Surrogate-model predictions

m-HfO2, 1NN complex of N at an interstitial site with the Ag_Hf substitutional defect; ML-estimated HSE06; binding energy (positive if they attract) (Ag_Hf(0) + N_i(+3) → Ag_Hf–N_i(+3)): 1.41 eV